ML-r2SCAN+rVV10 gives C44H31Si25 glass (density 2.115 g/cm³) (remark: a learned potential made the glass) a Young's modulus of 146 GPa.

ML-DFT (r2SCAN) gives the (02-21) surface plane of BaYIn2SbAs (R3, #146) a work function of 3.5 eV.

ML-hybrid DFT (HSE06) predicts that Si9As4Sb21Se66 glass (at.%) (remark: a learned potential made the glass) has an estimated gap without tail states of 2.1 eV.

ML-DFT (r2SCAN) predicts that K2Ba3LiCo3H18 (P-1) has an estimated band gap of 2.1 eV.